Machine-learning estimates, not calculations

polar orthorhombic HfO2, Ta in place of one Hf atom next to a Co interstitial by ML-predicted HSE06 (remark: shallow levels aren't counted) → position of the +3/+2 level above the VBM 2.54 eV
rhombohedral LaAlO3 in R-3c, nearest-neighbour configuration of Li substituting for Al and C substituting for Al by surrogate HSE06 (remark: shallow levels aren't counted) → position of the -1/-3 level above the VBM 4.96 eV
HfZrO4 in Pc, 1NN complex of W substituting for Zr with Re on the Hf sublattice, an ordered alloy by ML-predicted HSE06 (remark: shallow levels aren't counted) → transition level above valence band (-5/-6) 5.57 eV
monoclinic ZrO2, Hf_Zr-K_i complex by ML-HSE06 (remark: shallow levels aren't counted) → +1/-1 charge-state transition energy above the VBM 5.09 eV
β-Si3N4, complex of the Sr_Si substitutional defect and Ta at a site normally held by Si at nearest-neighbour separation by estimated HSE06 (remark: shallow levels aren't counted) → ε(0/-1) referenced to the valence band edge 1.69 eV
zinc-blende GaAs, Si at a Ga site paired with interstitial Fe by surrogate HSE06 (remark: shallow levels aren't counted) → +2/+1 level relative to the VBM 0.37 eV
cubic diamond (C), interstitial Cl next to interstitial O by estimated HSE06 (remark: shallow levels aren't counted) → ε(+1/0) above the valence band maximum 2.84 eV